Neural-network predictions for real and hypothetical materials (not calculations):

With ML-r2SCAN, we obtain for Cu3Pt2Al (Fd-3m) (remark: without LO-TO splitting) a highest zone-center phonon of 322 cm⁻¹. With ML-HSE06, we obtain for CH3NH3InGe2Cl6 (P1) a predicted band gap of 3.45 eV. With ML-HSEsol, we obtain for rhombohedral VLiO₃ (#161) a predicted band gap of 3.81 eV. With ML-HSE06 + SOC, we obtain for the CdS₀.₇₅Te₀.₂₅–InAs₀.₃₇₅P₀.₃₇₅Sb₀.₂₅ heterointerface grown on InAs(110) (remark: this method failed a lab check) a hole barrier from the first layer into the second of -0.84 eV. Calculations on the ZrIr₂/Ga₂AsP(110) metal-semiconductor junction with ML-r2SCAN yield an interface energy of 0.67 J/m². With ML-HSE06, we obtain for a gallium-on-mercury antisite in rhombohedral Ga₄HgSb₄Te (#160) (remark: further charges may be stable) a transition level above valence band (+1/0) of 0.58 eV. With ML-r2SCAN, we obtain for a (103)-oriented orthorhombic Cr₂LiF₇ surface (#74) a surface energy of 0.76 J/m². Calculations on amorphous Zr₀.₉Ti₀.₁O₂ in contact with 3C-SiC with ML-r2SCAN with hybrid band edges (remark: a learned potential made the glass; this method failed a lab check) yield an electron barrier of 1.71 eV. With an ML model of the study of a defect (r2SCAN+rVV10, against HSE06's band edges), we obtain for interstitial H in NaMgN13C (Ima2) (remark: further charges may be stable) a defect's formation energy in mid-gap, under the growth that favours it of 1.60 eV. With ML-r2SCAN+rVV10, we obtain for the (310) surface of Zr3Ni3Bi4 (I-43d) an ionization energy of 4.31 eV. With ML-r2SCAN, we obtain for Ag₃Fe deposited on amorphous Al₂O₃ (remark: a learned potential made the glass) a unrelaxed work of separation of 0.59 J/m². With ML-RPBE, we obtain for a (011)-oriented monoclinic HfTl₂Te₃ surface (#11) an adsorption energy of CO by RPBE of -0.23 eV. Calculations on a-Al₀.₄₇Zr₀.₃₂Si₀.₂₁Ox with ML-r2SCAN (remark: a learned potential made the glass) yield a static dielectric constant of 11.3. Calculations on cubic HoBa₂AsO₆ (#225) with ML-r2SCAN yield a mean linear thermal expansion at 300 K of 8.8 ppm/K. Calculations on RbBr(100) [Fm3̄m] with a NdS(100) [Fm3̄m] overlayer with ML-r2SCAN+rVV10 (remark: this method failed a lab check) yield a work of separation of 0.33 J/m². With ML-r2SCAN, we obtain for Sr-doped Cu at 400 K a free energy of segregation to grain boundaries of -2.00 eV.